## In2Ga17N19 [Imm2, No. 44], Ga vacancy (VGa)
ML-r²SCAN with HSE06 band edges results
remark: further charges may be stable
transition level ε(+1/0) measured from the VBM: 1.1 eV

## MgY2O4 [P4_2/mbc, No. 135]
ML-DFT-r2SCAN results
remark: without LO-TO splitting
ω_max(Γ): 671 cm^-1

## K6CoF8 [R-3m, No. 166], interstitial F (F(i)) diffusion, ion charge: -1, path: the easiest
ML-HSE06 on a learned potential's paths results
migration barrier: 0.4 eV

## BaBi(BO3)(TeO3) [R3]
ML-DFT-r2SCAN results
mh*: 2.5 m_e